According to ML-r²SCAN+rVV10, P3221 SiO2(10-10) on Cmcm InVO4(010) (remark: this method failed a lab check) has a W_sep of 2.73 J m⁻².
At the ML-r²SCAN+rVV10 level, P4/mmm TiAlN2(001) [rock salt (100)] on Pnma TiSi(110) (remark: this method failed a lab check) shows a W_sep of 2.19 J m⁻².
According to ML-r²SCAN+rVV10, a hexagonal Ni3N(0001)/TiO2(101) [I4_1/amd] stack (remark: this method failed a lab check) has a W_sep of 1.39 J m⁻².
At the ML-r²SCAN+rVV10 level, a tetragonal AuI(001)/fluorite ThO2(111) stack, coincidence cell 3 (remark: this method failed a lab check) shows a W_sep of 0.31 J m⁻².
According to ML-r²SCAN+rVV10, a tetragonal TiAl3(112)/cubic GaAs(110) stack (remark: this method failed a lab check) has a W_sep of 1.51 J m⁻².
According to ML-r²SCAN+rVV10, a cubic KCl(100)/tetragonal InGaSb2(100) [zincblende (110)] stack (remark: this method failed a lab check) has a W_sep of 0.19 J m⁻².
At the ML-r²SCAN+rVV10 level, a CsCl-type NdHg(100)/orthorhombic V3B4(001) stack (remark: this method failed a lab check) shows a W_sep of 3.06 J m⁻².
At the ML-r²SCAN+rVV10 level, a half-Heusler YPtSb(110)/orthorhombic SrCaGe(101) stack, coincidence cell 2 (remark: this method failed a lab check) shows a W_sep of 1.53 J m⁻².
At the ML-r²SCAN+rVV10 level, an α-GaGeTe(0001)/trigonal CaMg2Sb2(0001) stack (remark: this method failed a lab check) shows a W_sep of 0.34 J m⁻².
According to ML-r²SCAN+rVV10, a tetragonal BaMoO4(112)/cubic InP(110) stack (remark: this method failed a lab check) has a W_sep of 0.69 J m⁻².
According to ML-r²SCAN+rVV10, a monoclinic ZrO2(110)/orthorhombic RuP2(101) stack (remark: this method failed a lab check) has a W_sep of 1.37 J m⁻².
According to ML-r²SCAN+rVV10, a tetragonal Si3Ge(210) [diamond structure (310)]/cubic CdTe(110) stack (remark: this method failed a lab check) has a W_sep of 0.97 J m⁻².